CdZr on an a-HfSiO$_{4}$ substrate by ML-DFT-r2SCAN (remark: a learned potential made the glass) → work of separation W$_{sep}$ without relaxation 0.86 J m⁻²